We used a machine-learned model to estimate what the named method would give for every value below; these are not calculations or measurements. Some random noise has been added.

Property: pair binding energy (neutral pair from neutral constituents, positive means attraction); system: the (Sb_Zn + Sn_Zn) complex in cubic ZnSe; ML-DFT-HSE06 value: about 1.3 eV.
For one vanadium atom in an interstitial position at the buried interface of Be-covered Si (110) (remark: an idealized interface), ML-DFT-r2SCAN gives the dopant segregation energy as -2.17 eV.
The ML-DFT-HSE06 binding energy (positive if they attract) (between neutral defects) for interstitial Ni next to interstitial Ti in rutile GeO2 (P42/mnm) is 1.0 eV.
For reference, the ML-DFT-HSE06 association energy (neutral defects, energy released on pairing) for Cl on F's site next to interstitial Au in CaF2 (Fm-3m) is 0.04 eV.
For substitutional beryllium on the Si site at the plane of contact between K and Si (111) (remark: an idealized interface), we find the ML-DFT-r2SCAN segregation energy per atom (most stable interface position minus a position inside the semiconductor) to be -1.2 eV.
Q: What is the ML-DFT-r2SCAN dopant segregation energy for a single beryllium atom replacing Si at the junction of amorphous Y$_{0.8}$Sr$_{0.2}$O$_{1.4}$ and Si (100) (remark: an idealized interface; a learned potential made the glass)? A: -0.8 eV.
This section concerns carbon on the Si sublattice where Rh$_{2}$Si meets Si (111) (remark: an idealized interface), whose interface segregation energy (referenced to the dopant inside the semiconductor, negative if the best interface site attracts it) in ML-DFT-r2SCAN is about -0.4 eV.
This section concerns an extra carbon atom between lattice sites at the interface of SiGe (100) with an overlayer of Mo (remark: an idealized interface), whose dopant segregation energy (best interface site relative to the semiconductor interior, negative if the interface is preferred) in ML-DFT-r2SCAN is -2.09 eV.
Applied to the Pd (111)/KTaO$_{3}$ (110) (cubic perovskite structure) junction incorporating 5.9 titanium atoms per square nanometre (remark: this method failed a lab check: a work of adhesion's change between two substrates), ML-r2SCAN+rVV10 gives the work of separation (relaxed, with the impurity staying on whichever surface gives the lower energy) as 1.5 J/m2.
In the ML-DFT-r2SCAN description of an interface between HfGe and Si (110) containing one platinum atom in an interstitial position (remark: an idealized interface), the interface segregation energy is about -3.03 eV.
At the ML-DFT-HSE06 level, the overall binding energy for a vacancy whose nearest neighbours include one Sb and three Ga in diamond-cubic Ge (Fd-3m) (remark: all defects neutral) is about 3.2 eV.
Estimated minimum segregation energy (interface minus semiconductor interior, at the most favourable site) for an extra hafnium atom between lattice sites located at the Si (110)/Cu$_{3}$Se$_{2}$ boundary (remark: an idealized interface) (ML-DFT-r2SCAN): about -4.3 eV.
Within the ML-DFT-HSE06 approximation, the binding energy (positive if they attract) (between neutral defects) for the Li_Si–C_i pair in Si takes the value 3.7 eV.
In this work, the interfacial work of separation for the CuPd (110)-on-Sr-terminated SrVO$_{3}$ (001) (cubic perovskite structure) interface carrying sulfur at an areal density of 13.7 nm^-2 (remark: not checked against measurements) at the ML-DFT-r2SCAN level is about 0.9 J/m2.
In ML-DFT-HSE06, the binding energy (positive if they attract) (between neutral defects) associated with a pair made of Pd at an interstitial site and vanadium at an interstitial site in zinc-blende SiGe (ordered arrangement of the alloy atoms) is about 1.31 eV.
The relaxed separation work that ML-r2SCAN+rVV10 assigns to the Co (0001)/TiO$_{2}$ (101) (rutile structure) boundary decorated with 4.0 atoms of boron per square nanometre (remark: this method failed a lab check: a work of adhesion's change between two substrates) is 1.3 J/m2.
